Machine-learning estimates, not calculations

Compound & Functional & Remark & Ideal work of separation [J/m^2] \\
\hline
ZrRh$_3$(100) on an Er$_2$O$_2$Se(0001) substrate & surrogate r2SCAN+rVV10 & this method failed a lab check: work of separation & 2.06 \\
LaZn$_5$(0001) on an AlN(0001)A substrate & surrogate r2SCAN+rVV10 & this method failed a lab check: work of separation & 2.54 \\